Estimates for ideal, clean interfaces

C(111) (Fd-3m) covered by CeO2(111) (Fm-3m) | estimated r2SCAN+rVV10 | W_sep: 2.7 J m⁻²
Ca3GeO(121) (Imma) covered by Pr(0001) (P63/mmc) | estimated r2SCAN+rVV10 (remark: this method failed a lab check: work of separation) | W_sep: 1.05 J m⁻²
LaAlO3(10-11) (R-3c) covered by Tm(0001) (P63/mmc) | estimated r2SCAN+rVV10 (remark: this method failed a lab check: work of separation) | W_sep: 2.29 J m⁻²
Al(111)/LaInO3(001) interface | estimated r2SCAN+rVV10 (remark: this method failed a lab check: a work of adhesion's change between two substrates) | W_sep: 1.73 J m⁻²
Mo3Ge(100) (Pm-3n) covered by PrMg(100) (Pm-3m) | estimated r2SCAN+rVV10 | W_sep: 3.05 J m⁻²
Fd-3m LaPt2(110) on Pm-3m LaZn(100) | estimated r2SCAN+rVV10 | W_sep: 2.89 J m⁻²
Pm-3m FeCo(110) on R-3m Bi(0001) | estimated r2SCAN+rVV10 | W_sep: 1.36 J m⁻²
Ca(110) (Fm-3m) covered by CoSi2(110) (Fm-3m) | estimated r2SCAN+rVV10 | W_sep: 3.09 J m⁻²
Ag2O(110) (Pn-3m) covered by IrSb3(110) (Im-3) | estimated r2SCAN+rVV10 | W_sep: 1.71 J m⁻²
P63/mmc Hf(0001) on Cmce CoGe2(110) | estimated r2SCAN+rVV10 | W_sep: 4.37 J m⁻²
BiO2(11-1) (C2/c) covered by CaO(100) (Fm-3m) | estimated r2SCAN+rVV10 | W_sep: 0.89 J m⁻²
Ni2B(101) (I4/mcm) covered by Co(0001) (P63/mmc) | estimated r2SCAN+rVV10 | W_sep: 4.19 J m⁻²